Surrogate-model predictions

We ran estimated r2SCAN+rVV10 on Sr2Si(100) (Pnma) with a ScSi(010) (Cmcm) overlayer (remark: this method failed a lab check: work of separation) and found that its work of separation W_sep is 0.8 J/m2.
We ran estimated r2SCAN+rVV10 on SiSe2(110) (Ibam) with a LiH(100) (Fm-3m) overlayer and found that its work of separation W_sep is 0.2 J/m2.
We ran estimated r2SCAN+rVV10 on TiSi2(001) (Fddd) with an Ir(110) (Fm-3m) overlayer and found that its work of separation W_sep is 5.1 J/m2.
We ran estimated r2SCAN+rVV10 on Ti(0001) (P63/mmc) with an Au(110) (Fm-3m) overlayer and found that its work of separation W_sep is 4.1 J/m2.
We ran estimated r2SCAN+rVV10 on Cmcm CrB(111) on Pm-3m Ti3InN(100) and found that its work of separation W_sep is 4 J/m2.
We ran estimated r2SCAN+rVV10 on ZnTiO3(10-14) (R-3) with a NiS(11-20) (R3m) overlayer (remark: this method failed a lab check: work of separation) and found that its work of separation W_sep is 0.6 J/m2.
When LaAlO3(110) (Pm-3m) with a CdP2(100) (Pna21) overlayer is calculated with estimated r2SCAN+rVV10, the work of separation W_sep is 1 J/m2.
When Pa-3 PdAs2(111) on P-6m2 TaN(10-10) is calculated with estimated r2SCAN+rVV10, the work of separation W_sep is 1.4 J/m2.
We ran estimated r2SCAN+rVV10 on LaSb(100) (Fm-3m) with a ZrMo2(111) (Fd-3m) overlayer and found that its work of separation W_sep is 2.4 J/m2.
When NaMgF3(001) (Pnma) with an Ac2O3(0001) (P-3m1) overlayer is calculated with estimated r2SCAN+rVV10, the work of separation W_sep is 1.1 J/m2.
When SrSe(100) (Fm-3m) with a PtSn(10-11) (P63/mmc) overlayer is calculated with estimated r2SCAN+rVV10 (remark: this method failed a lab check: work of separation), the work of separation W_sep is 1.1 J/m2.
When TaSe3(10-1) (P21/m) with a Ti8C5(0001) (R-3m) overlayer is calculated with estimated r2SCAN+rVV10, the work of separation W_sep is 2.7 J/m2.
We ran estimated r2SCAN+rVV10 on YCuO2(10-10) (P63/mmc) with a LaSn3(111) (Pm-3m) overlayer (remark: this method failed a lab check: work of separation) and found that its work of separation W_sep is 1 J/m2.
We ran estimated r2SCAN+rVV10 on BeO(0001)A (P63mc) with a Sr3P2O8(0001) (R-3m) overlayer and found that its work of separation W_sep is 2.3 J/m2.
When PdSi(011) (Pnma) with a ZrS(001) (P4/nmm) overlayer is calculated with estimated r2SCAN+rVV10, the work of separation W_sep is 1.1 J/m2.
When Al(111) (Fm-3m) with a PtSn(10-10) (P63/mmc) overlayer is calculated with estimated r2SCAN+rVV10, the work of separation W_sep is 1.9 J/m2.
We ran estimated r2SCAN+rVV10 on Fm-3m TaN(100) on Fm-3m HgPo(110) and found that its work of separation W_sep is 1.6 J/m2.
When Ni3Sn4(100) (C2/m) with an YB4(100) (P4/mbm) overlayer is calculated with estimated r2SCAN+rVV10, the work of separation W_sep is 2.6 J/m2.
When PbSe(111) (Fm-3m) with a Zr2Se(010) (Pnnm) overlayer is calculated with estimated r2SCAN+rVV10 (remark: this method failed a lab check: work of separation), the work of separation W_sep is 1.6 J/m2.
We ran estimated r2SCAN+rVV10 on Ba2ZnO3(001) (C2/c) with a CsPbBr3(100) (Pm-3m) overlayer and found that its work of separation W_sep is 1.1 J/m2.
We ran estimated r2SCAN+rVV10 on Fm-3m Rh(110) on P4/mmm TaRu(111) and found that its work of separation W_sep is 6.4 J/m2.
When Cmc21 MoP2(111) on P-6m2 NbN(10-11) is calculated with estimated r2SCAN+rVV10, the work of separation W_sep is 3.6 J/m2.
We ran estimated r2SCAN+rVV10 on Fm-3m LaSe(100) on P63/mmc MnTe(0001) (remark: this method failed a lab check: work of separation) and found that its work of separation W_sep is 0.8 J/m2.
When Ca3WO6(010) (P21/c) with a SrHg(100) (Pm-3m) overlayer is calculated with estimated r2SCAN+rVV10 (remark: this method failed a lab check: work of separation), the work of separation W_sep is 1.4 J/m2.